Predictions of a model fitted to DFT (not first-principles results).

- vanadium aluminum carbide in contact with silicon(110), with P segregated at the interface: ML-DFT (r2SCAN) areal energy density of the interface 0.3 J m⁻²
- tetragonal Sc2FeRu5B2 in P4/mbm, no. 127: ML-DFT (r2SCAN) estimated bandgap energy 0.0 eV
- amorphous As14Ge12Sb41Se33: ML-r2SCAN+D3 (remark: a learned potential made the glass) estimated electronic gap not counting tail states 1.2 eV
- Fm-3m Li2O(111) on R-3c Fe2O3(0001): ML-r2SCAN+rVV10 (remark: this method failed a lab check) W_sep 2.0 J m⁻²